largely disordered La3Ru on amorphous ZrO2 with 4.5 O/nm² between them by ML-r2SCAN (remark: a learned potential made the glass; this method failed a lab check) -> effective work function 3.43 eV
a-Al0.8Er0.2O1.5–GaN interface by ML-r²SCAN with hybrid band edges (remark: a learned potential made the glass; this method failed a lab check; 4f levels left out) -> electron barrier 2.32 eV
AlCrVC (space group R3m), (11-20) facet by ML-RPBE -> adsorption energy of OH by RPBE -1.33 eV
Co2Mn3Ge5 (space group P-3m1) by ML-r2SCAN -> energy of formation -0.10 eV per atom